ML-r²SCAN predicts that an isolated Si solute atom in Ga [I4/mmm, No. 139] has a heat of solution from its element of 0.85 eV.